Machine-learning estimates, not calculations

We ran surrogate r2SCAN on Pt on Si moving with a neighbouring V_Si in NiSi (orthorhombic) and found that its kinetic barrier to long-range diffusion is 1.9 eV.
We ran estimated r2SCAN on Ta interstitial with charge +5 in Sc2O3 (bixbyite) and found that its migration barrier is 2.35 eV.
When Ru in interstitial configuration in the +4 charge state in SiC (space group P63mc) (4H) is calculated with ML-estimated HSE06, the activation energy for migration is 3.16 eV.
We ran ML-estimated r2SCAN on the interstitial S atom in charge state 0 in tetragonal ZrO2 and found that its migration enthalpy is 0.89 eV.
When the interstitial Ta atom in the +1 charge state in rhombohedral YOF is calculated with ML-estimated r2SCAN, the migration enthalpy is 1.59 eV.
When the -2 state of diffusing S interstitials in GaN (space group P63mc) (wurtzite) is calculated with ML-estimated r2SCAN, the rate-limiting migration barrier is 1.24 eV.
We ran ML-HSE06 on interstitial vanadium diffusion in TeZn (space group F-43m) (zinc-blende, q=+1) and found that its migration barrier is 0.63 eV.
We ran ML-estimated r2SCAN on interstitial P diffusion in ZnSe (space group F-43m) (zinc-blende, charge +3) and found that its migration barrier is 1.47 eV.
When Pt interstitial in charge state 0 in InGaAs2 (space group P-4m2) (ordered zinc-blende) is calculated with surrogate r2SCAN, the migration energy is 0.52 eV.
When Pt_int(+2) in rutile GeO2 is calculated with estimated HSE06, the energy barrier for diffusion (excluding formation) is 1.18 eV.
We ran ML-estimated HSE06 on Zr interstitial, q = +2 in litharge-type SnO and found that its diffusion barrier is 1.25 eV.
We ran estimated HSE06 on interstitial Mo, q = 0 in zinc-blende ZnS and found that its diffusion barrier is 1.11 eV.